Rough figures, taken from calculations and perturbed at random

At the approximate HSE06 level, Lu on Hf's site next to Lu on Hf's site in monoclinic HfO2 (P21/c) (remark: the host may rearrange around Lu_Hf–Lu_Hf(0)) shows an association energy for Lu_Hf(0) + Lu_Hf(0) → Lu_Hf–Lu_Hf(0) of 0.99 eV.